Surrogate-model predictions

crystal & functional & remark & W_sep [J/m^2] \\
\hline
carbon(0001) [P6₃/mmc]/indium germanate (110) [C2/m] stack & ML-estimated r2SCAN+rVV10 & this method failed a lab check: work of separation & 0.28 \\
Fd-3m LaNi2(110) on F-43m LiZnP(110) & ML-estimated r2SCAN+rVV10 & this method failed a lab check: work of separation & 1.98 \\